Estimates for ideal, clean interfaces

| compound | functional | ideal work of separation [J/m2] |
|---|---|---|
| Ta(110) covered by W₂C(010) | ML-estimated r2SCAN+rVV10 | 5.73 |
| NbTe₂(201̄) covered by In(110) | ML-estimated r2SCAN+rVV10 | 0.61 |